Estimates, from a fitted model

Columns: ML-estimated lattice constant a [Å]; ML-estimated formation enthalpy [eV per atom]; ML-estimated temperature of fusion [K]; ML-estimated Debye temperature θ_D [kelvin]
Ga2Pb0.2In0.8 (I4/mcm): 7.43 -0.01 444 180
FeCuSeO (P4/nmm, tetragonal): 4.094 -0.76 1162 251
K4I6O (P63mc): 11.80 -1.23 597 115
TiPt₂ (Fd3̄m, cubic): 4.339 -0.82 2041 301
Ti₂RhN (P6₃/mmc, hexagonal): 3.066 -1.23 2047 481
TiSiCd (P6̄2m, hexagonal): 5.546 -0.40 1542 414
Sm₂Hf₂Se₂O₅ (I4/mmm, tetragonal): 4.270 -3.35 2239 334
K2ZrI6 (Fm-3m): 10.88 -1.37 915 116
BaKP (P6₃/mmc, hexagonal): 7.10 -0.88 1252 207
Li₆FeBr₈ (Fm3̄m, cubic): 9.41 -1.58 742 228
O₀.₀₆K₀.₉₄Au (Pm3̄m, cubic): 6.160 -0.32 884 144
Li₂ErGa₁.₁Si₀.₉ (I4/mmm, tetragonal): 7.16 -0.52 1319 355
LiB0.8Sr0.2F4 (P3121): 7.84 -3.31 527 298
SrIn₂Hg₂ (P4₂/mnm, tetragonal): 5.164 -0.41 849 155
YSbSi (I4/mmm): 4.139 -0.80 1637 329
AsIrC₂O₂F₆ (P4̄n2, tetragonal): 11.89 -1.61 429 171
Ca₂Au₅.₉Al₃.₁ (R3̄c, rhombohedral): 8.41 -0.65 1352 198
In2PdCl6 (Fm-3m): 9.34 -1.13 606 159
CeCu₂B (R3̄m, rhombohedral): 4.447 -0.27 1355 276
Zr0.83Cd0.17O2 (P42/nmc): 4.760 -3.47 2174 486
LiY₂Cl₂ (P4/mbm, tetragonal): 5.565 -1.64 1189 286
Rh2S9Cl6 (I41/a): 11.73 -0.42 449 185
Li₄SnSe₃ (P4/ncc, tetragonal): 6.66 -1.11 1156 264
Li9C2S2 (Pm-3m): 4.409 -0.65 1171 562
chalcopyrite MnSnAs₂: 5.581 -0.17 923 233
Er₃Ga₅S₁₂ (Ia3̄d, cubic): 11.07 -1.45 1375 316
Gd₆TeO₁₂ (R3̄, rhombohedral): 10.12 -3.37 2379 406
Mg₅Si₁₆V₁₀ (F4̄3m, cubic): 7.59 -0.36 1626 590
KNa₂CrF₆ (Fm3̄m, cubic): 8.43 -3.06 1206 386
Cu₂Ag₁₂P₇ (P6̄, hexagonal): 8.99 0.00 993 233
Ce₂TeN₂ (I4/mmm, tetragonal): 4.340 -1.75 2005 295
YGa2Pt5 (I4/mmm): 4.088 -0.82 1693 258